Machine-learning estimates, not calculations

Crystal; Method; Remark; Work of separation [J/m²]
tetragonal W₂B(211)/hexagonal Co(0001) interface; ML-estimated r²SCAN+rVV10; -; 5.07
orthorhombic Co₂Si(100)/tetragonal MoO₂(100) interface; ML-estimated r²SCAN+rVV10; -; 1.76
tetragonal ZrGeO₄(001)/cubic K₂SnCl₆(100) interface; ML-estimated r²SCAN+rVV10; -; 0.35
trigonal Sm₂O₂S(011̄1)/orthorhombic CuSbS₂(100) interface; ML-estimated r²SCAN+rVV10; -; 0.72
Ti(0001)/4H-structured SiC(112̄0) stack; ML-estimated r²SCAN+rVV10; this method failed its lab check; 4.44
cubic CsCl(110)/cubic Rb₂O(111) interface; ML-estimated r²SCAN+rVV10; -; 0.25
tetragonal MoSi₂(101)/cubic Al(111) interface; ML-estimated r²SCAN+rVV10; -; 2.43
Mg(0001)/V₂C(111) stack; ML-estimated r²SCAN+rVV10; this method has passed no lab check, and failed one on pairs that react; 2.38
W(110) [Pm3̄n]/cubic ScNi₂(110) interface; ML-estimated r²SCAN+rVV10; -; 6.02
TaN(101̄0) [P6̄m2]/cubic ZnAl₂O₄(100) interface; ML-estimated r²SCAN+rVV10; this method failed a lab check: work of separation; 1.65
C2/m TaTe2(20-1) on Pmmn Ag3Sn(001); ML-estimated r²SCAN+rVV10; -; 0.72
P4/nmm CuMnAs(100) on P3221 CaIr2P2(10-10); ML-estimated r²SCAN+rVV10; this method failed a lab check: work of separation; 1.93
cubic Ac(111)/TiO₂(101) [I4₁/amd] interface; ML-estimated r²SCAN+rVV10; this method failed a lab check: work of separation; 2.14
I-42d AgAlSe2(101) on F-43m CdS(110); ML-estimated r²SCAN+rVV10; -; 0.46
orthorhombic PtGe(011)/cubic ZrRh₃(100) interface; ML-estimated r²SCAN+rVV10; -; 3.36
hexagonal Ru(0001)/cubic TaIr₃(100) interface; ML-estimated r²SCAN+rVV10; -; 5.89